Surrogate-model predictions

According to ML-predicted HSE06 hybrid DFT, La on Hf's site next to interstitial Fe in HfZrO4 [Pc] (an ordered alloy) (remark: shallow levels aren't counted) has a transition level ε(−3/−1) measured down from the CBM of 0.26 eV.
At the ML-predicted HSE06 hybrid DFT level, a pair made of oxygen-site fluorine and aluminum-site iron (F_{O}–Fe_{Al}) in θ-Al2O3 (remark: shallow levels aren't counted) shows a transition level ε(0/+1) measured down from the CBM of 3.63 eV.
At the estimated HSE06 hybrid DFT level, a pair made of hafnium-site boron and oxygen-site nitrogen (B_{Hf}–N_{O}) in monoclinic HfO2 [P2_1/c, no. 14] (remark: shallow levels aren't counted) shows a transition level ε(+4/+5) measured down from the CBM of 5.2 eV.